fluorite CaF$_{2}$ (111) with a tetragonal HgI$_{2}$ (001) overlayer was studied in ML-r²SCAN+rVV10 with HSE06 band edges, where its VBO (HgI$_{2}$ relative to CaF$_{2}$) equals 3.3 eV.
cubic C (110) with a cubic SrTe (100) overlayer, fit 3 was studied in ML-r²SCAN+rVV10 with HSE06 band edges, where its VBO (SrTe relative to C) equals 0.6 eV.
Fm-3m BaTe(100) on I4/mmm Sr2TiO4(001) was studied in ML-r²SCAN+rVV10 with HSE06 band edges, where its VBO (BaTe relative to Sr$_{2}$TiO$_{4}$) equals 1.5 eV.
Fm-3m BaO(100) on C2/c GdNbO4(110) was studied in ML-r²SCAN+rVV10 with HSE06 band edges (remark: 4f levels left out), where its VBO (BaO relative to GdNbO$_{4}$) equals 1.3 eV.